Machine-learning estimates, not calculations

Formula	Functional	Remark	W$_{sep}$ [J/m2]
I-43d Bi4Ge3O12(110) on R-3m CdCN2(01-12)	ML-r2SCAN+rVV10	-	0.76
tetragonal MoSi$_2$(101)/monoclinic Zn$_2$V$_2$O$_7$(021)	ML-r2SCAN+rVV10	this method failed a lab check: work of separation	1.43